Rough figures, taken from calculations and perturbed at random

Q: What does approximate HSE give for Mg on Hf's site next to Ta on Hf's site in HfO2 in Pca21?
A: The binding energy Eb for Mg_{Hf} (q = -2) + Ta_{Hf} (q = +1) -> (Mg_{Hf}–Ta_{Hf}) (q = -1) (isolated defects minus complex) is 0.73 eV.

Task: estimate the approximate HSE result for F on O's site next to P on Si's site in alpha-quartz SiO2 in P3221.
Answer: binding energy Eb for F_{O} (q = -1) + P_{Si} (q = -1) -> (F_{O}–P_{Si}) (q = -2) (isolated defects minus complex) 0.53 eV

Task: estimate the approximate HSE result for a complex of a F interstitial defect and a substitutional vanadium impurity at the Si site in 4H-carborundum.
Answer: binding energy Eb for vanadium_{Si} (q = -1) + F_{i} (q = -1) -> (vanadium_{Si}–F_{i}) (q = -2) (isolated defects minus complex) 0.55 eV

Task: estimate the approximate HSE result for a complex of a substitutional La impurity at the Zr site and a substitutional Ga impurity at the Hf site in ordered Hf0.5Zr0.5O2 in Pc, #7 (an ordered alloy).
Answer: binding energy Eb for Ga_{Hf} (q = -1) + La_{Zr} (q = -1) -> (Ga_{Hf}–La_{Zr}) (q = -2) (isolated defects minus complex) 0.02 eV

Q: What does approximate HSE give for a complex of a Cl interstitial defect and S at a substitutional site in elemental silicon?
A: The binding energy Eb for EF = Ev + Eg/2 (isolated defects minus complex) is 1.64 eV.